Surrogate-model predictions

1. 4H-structured SiC(10−10) covered by Zn(0001): ML-estimated r²SCAN+rVV10 (remark: this method failed its lab check) ideal work of separation 2 J/m2
2. monoclinic ScNbO4(11-1) with a tetragonal TaAs(001) overlayer: ML-estimated r²SCAN+rVV10 (remark: this method failed a lab check: work of separation) ideal work of separation 2.6 J/m2
3. cubic PbSe(110) with a trigonal Ta2C(10-10) overlayer: ML-estimated r²SCAN+rVV10 (remark: this method failed a lab check: work of separation) ideal work of separation 2.4 J/m2
4. SiC(111)B (F-43m) with a hexagonal ZrNi3(0001) overlayer: ML-estimated r²SCAN+rVV10 (remark: this method failed a lab check: work of separation) ideal work of separation 4.6 J/m2
5. L12-ordered CuAu3(111) with a tetragonal TiAl3(112) overlayer: ML-estimated r²SCAN+rVV10 ideal work of separation 3.1 J/m2
6. I4/mcm Mo2B(101) on I-4 ZnAl2Se4(100): ML-estimated r²SCAN+rVV10 (remark: this method failed a lab check: work of separation) ideal work of separation 1.6 J/m2
7. tetragonal Cu2S(101) with a face-centered cubic Ag(100) overlayer: ML-estimated r²SCAN+rVV10 (remark: this method failed a lab check: work of separation) ideal work of separation 1.3 J/m2
8. TiSi2(021) (Cmcm) with a cubic ScPt(111) overlayer: ML-estimated r²SCAN+rVV10 ideal work of separation 3.1 J/m2
9. cubic ScAl3(111) with a rhombohedral Ni3S2(10-11) overlayer: ML-estimated r²SCAN+rVV10 ideal work of separation 2.1 J/m2
10. C2/m CuAl(001) on Cmcm LaRh(010): ML-estimated r²SCAN+rVV10 ideal work of separation 2.6 J/m2
11. Fd-3m Ge(110) on P63/mmc TlInS2(10-12): ML-estimated r²SCAN+rVV10 ideal work of separation 1 J/m2
12. hexagonal MoN(11-20) with a rhombohedral Ti2O3(01-12) overlayer: ML-estimated r²SCAN+rVV10 ideal work of separation 3.3 J/m2
13. NaCl-type KH(100) with a trigonal Co2AlSi2(0001) overlayer: ML-estimated r²SCAN+rVV10 (remark: this method failed a lab check: work of separation) ideal work of separation 0.5 J/m2
14. Fm-3m Mg2Sn(110) on Pnma LaScO3(001): ML-estimated r²SCAN+rVV10 ideal work of separation 1.4 J/m2
15. Fm-3m YN(100) on Pnma Ca2GeO4(100): ML-estimated r²SCAN+rVV10 ideal work of separation 1 J/m2
16. cubic Rb2Te(111) with a hexagonal InGaO3(0001) overlayer: ML-estimated r²SCAN+rVV10 ideal work of separation 0.5 J/m2